VIrGe (Pnma), (210) surface by ML-r2SCAN → surface energy 1.76 J/m2
PoSSe (Cmc2_1) by ML-HSE06 with spin-orbit coupling → estimated band gap 0.79 eV
Ga2Te2Se (Imm2), (110) surface by an ML model of the study of adsorption in HSE06+D4 (starting from r2SCAN's structures) → adsorption energy of F by HSE06+D4 0.23 eV
Sr0.5Pb0.5HfO3/PbTiO3 on SrTiO3(001) by an ML model of a dielectric-dependent hybrid + spin-orbit coupling (remark: this method failed a lab check) → hole barrier from the first layer into the second -0.17 eV
MoSi2 (110) contact to monolayer PdS2 by ML-r2SCAN+rVV10 → unrelaxed work of separation 1.56 J/m²
Ir (100) contact to monolayer SnO by ML-r2SCAN+rVV10 → unrelaxed work of separation 2.82 J/m²
TiIr on c-BN(110) by ML-r2SCAN with HSE06 band edges (remark: this method failed a lab check) → electron barrier 3.21 eV
AuIn2 (111) contact to monolayer WSe2 by ML-r2SCAN+rVV10 with HSE06 band edges (remark: this method failed a lab check) → electron barrier 0.74 eV